Machine-learning estimates, not calculations

rutile GeO2, Ag_{Ge}-Sc_{Ge} / ML-predicted HSE06 hybrid DFT (remark: shallow levels aren't counted) / (2-/3-) defect level above the top of the valence band: 2.02 eV
beta-Si3N4 (space group P63/m), O_{N}-Y_{Si} / ML-estimated HSE06 hybrid DFT (remark: shallow levels aren't counted) / (0/2-) defect level above the top of the valence band: 4.71 eV
beta-Ga2O3 (space group C2/m), S_{O}-Co_{i} / ML-predicted HSE06 hybrid DFT (remark: shallow levels aren't counted) / (6+/4+) defect level above the top of the valence band: 0.69 eV
ZrSiO4 (space group I41/amd), Ca_{Si}-C_{i} / estimated HSE06 hybrid DFT (remark: shallow levels aren't counted) / (0/-) defect level above the top of the valence band: 3.75 eV
rhombohedral LaAlO3 (space group R-3c), Sr on La's site next to W on Al's site / ML-estimated HSE06 hybrid DFT (remark: shallow levels aren't counted) / (0/-) defect level above the top of the valence band: 4.62 eV
Si, Ag_{Si}-B_{Si} / estimated HSE06 hybrid DFT (remark: shallow levels aren't counted) / (0/-) defect level above the top of the valence band: 0.54 eV
rutile SnO2 (space group P42/mnm), N_{O}-Sc_{Sn} / ML-HSE06 hybrid DFT (remark: shallow levels aren't counted) / (3+/2+) defect level above the top of the valence band: 1.07 eV
Ge, O_{Ge}-Li_{i} / ML-predicted HSE06 hybrid DFT (remark: shallow levels aren't counted) / (0/-) defect level above the top of the valence band: 0.45 eV
wurtzite AlN (space group P63mc), Fe on Al's site next to Mn on Al's site / ML-predicted HSE06 hybrid DFT (remark: shallow levels aren't counted) / (+/0) defect level above the top of the valence band: 1.31 eV
corundum (Al2O3), Se_{O}-O_{i} / ML-predicted HSE06 hybrid DFT (remark: shallow levels aren't counted) / (+/0) defect level above the top of the valence band: 2.31 eV
zinc-blende GaAs (space group F-43m), Sc on Ga's site next to W on Ga's site / surrogate HSE06 hybrid DFT (remark: shallow levels aren't counted) / (3+/2+) defect level above the top of the valence band: 0.16 eV
2H-WSe2, F_{i}-F_{i} / estimated HSE06 hybrid DFT (remark: shallow levels aren't counted) / (-/2-) defect level above the top of the valence band: 0.33 eV
ZnO, Cd_{Zn}-V_{O} / ML-estimated HSE06 hybrid DFT (remark: shallow levels aren't counted) / (2+/0) defect level above the top of the valence band: 1.5 eV
zinc-blende BAs, Lu_{B}-Mg_{B} / surrogate HSE06 hybrid DFT (remark: shallow levels aren't counted) / (0/-) defect level above the top of the valence band: 0.24 eV
4H-SiC (space group P63mc), Pd dopant on a C site paired with a vanadium dopant on a Si site / ML-estimated HSE06 hybrid DFT (remark: shallow levels aren't counted) / (2+/+) defect level above the top of the valence band: 0.37 eV
InP, Nb_{In}-O_{P} / surrogate HSE06 hybrid DFT (remark: shallow levels aren't counted) / (3+/2+) defect level above the top of the valence band: 0.17 eV